Sr$_{3}$MgSiO$_{6}$ in C2/c, absolute temperature 300 K; ML-r2SCAN+U; monoisotopic lattice thermal conductivity: 4 W/(m K)
Cs$_{2}$Cd$_{4}$ZnPtSe$_{8}$ in C2/c, temperature: 300; ML-r2SCAN+rVV10; average lattice thermal conductivity κ$_{L}$ at 300 K without isotope scattering (Boltzmann transport equation, r2SCAN): 0.4 W/(m K)
SiAsPS6 in P-1, at 300 K; ML-r2SCAN+rVV10; monoisotopic lattice thermal conductivity: 1.9 W/(m K)
RbLiZnSiTe$_{2}$S$_{2}$ in P$\bar{1}$, absolute temperature 300 K; ML-r²SCAN; monoisotopic lattice thermal conductivity: 0.8 W/(m K)
Na$_{2}$CdGeO$_{4}$ in I$\bar{4}$2m, absolute temperature 300 K; ML-r²SCAN; monoisotopic lattice thermal conductivity: 5 W/(m K)
K$_{2}$TeS$_{4}$ in I4/m; ML-r2SCAN+rVV10; average lattice thermal conductivity κ$_{L}$ at 300 K without isotope scattering (Boltzmann transport equation, r2SCAN): 0.9 W/(m K)
Lu$_{2}$Pd$_{2}$O$_{7}$ in Fd$\bar{3}$m; ML-r²SCAN; average lattice thermal conductivity κ$_{L}$ at 300 K without isotope scattering (Boltzmann transport equation, r2SCAN): 11 W/(m K)
Sr$_{3}$C$_{4}$Te in Immm, absolute temperature 300 K; ML-r²SCAN; monoisotopic lattice thermal conductivity: 2.9 W/(m K)